Machine-learning estimates, not calculations

Crystal, Theory, Remark, Work of separation [J/m²]
interface between Sb(0001) and SrHfO3(001), ML-predicted r²SCAN+rVV10, this method failed a lab check: a work of adhesion's change between two substrates, 0.45
P4/mmm TiAlN2(110) [rock salt (100)]/Pmmm KAuO2(010), ML-predicted r²SCAN+rVV10, this method failed a lab check: work of separation, 0.24
P63/mcm Hf5Ge3(0001) on F-43m GaAs(111)A, ML-predicted r²SCAN+rVV10, this method failed a lab check: work of separation, 2.7
Pm-3m PrHg(110)/Im-3m Nb(110), ML-predicted r²SCAN+rVV10, -, 2.57